Machine-learning estimates, not calculations

[ML-r2SCAN+rVV10] P4/mmm TiAl(110) on I4/mcm Ta2B(001): ideal work of separation (W_sep) = 4.52 J/m²